Surrogate-model predictions

When K_i carrying total charge +1 in SnO in P4/nmm (tetragonal) is calculated with ML-predicted r2SCAN, the energy barrier for diffusion (excluding formation) is 0.53 eV.
We ran surrogate r2SCAN on gold migration by the interstitial mechanism in YF3 in Pnma (orthorhombic, charge -1) and found that its long-range migration barrier is 0.96 eV.
We ran ML-r2SCAN on Hf migration by the interstitial mechanism in BAs in F-43m (zinc-blende, charge +2) and found that its rate-limiting migration barrier is 2.39 eV.
We ran surrogate r2SCAN on migration of interstitial tungsten in SiC in F-43m (3C, charge 0) and found that its migration enthalpy is 2.13 eV.
When B in interstitial configuration [+1] in quartz-type GeO2 is calculated with ML-estimated r2SCAN, the migration barrier is 1.57 eV.
We ran surrogate r2SCAN on Hf-site Fe with an adjacent Hf vacancy [0] in HfO2 in P21/c (monoclinic) and found that its activation energy for migration is 3.3 eV.